Machine-learning estimates, not calculations

Within ML-predicted r²SCAN+rVV10, CaO(100) (Fm-3m) covered by PtAl(100) (P213) (remark: this method failed a lab check: work of separation) is found to have a work per unit area to separate the interface into two free surfaces of 1.6 J/m2.
CuInSe2(101) (I-42d) covered by PrMg(100) (Pm-3m) was studied in ML-predicted r²SCAN+rVV10 (remark: this method failed a lab check: work of separation), where its work per unit area to separate the interface into two free surfaces equals 2.33 J/m2.
a Ce(111)/Al2O3(01−12) (corundum structure) stack was studied in ML-predicted r²SCAN+rVV10 (remark: this method failed a lab check: a work of adhesion's change between two substrates), where its reversible work per unit area to separate the interface into two free surfaces equals 1.6 J/m2.
Within ML-predicted r²SCAN+rVV10, KI(110) (Fm-3m) covered by Ba3As2O8(0001) (R-3m) is found to have a work per unit area to separate the interface into two free surfaces of 0.37 J/m2.
Rb2HgO2(001) (I4/mmm) covered by V(100) (Im-3m) was studied in ML-predicted r²SCAN+rVV10 (remark: this method failed a lab check: work of separation), where its work per unit area to separate the interface into two free surfaces equals 0.28 J/m2.
Cu2GeSe3(010) (Cc) covered by YbSi2(11-21) (P6/mmm) was studied in ML-predicted r²SCAN+rVV10 (remark: this method failed a lab check: work of separation), where its work per unit area to separate the interface into two free surfaces equals 1.33 J/m2.
Within ML-predicted r²SCAN+rVV10, PbTiO3(210) (P4mm) covered by SnS(100) (Pnma) is found to have a work per unit area to separate the interface into two free surfaces of 0.61 J/m2.
Within ML-predicted r²SCAN+rVV10, 6H SiC(0001)B covered by PtSe2(0001) (P-3m1) (remark: this method failed a lab check: work of separation) is found to have a work per unit area to separate the interface into two free surfaces of 0.79 J/m2.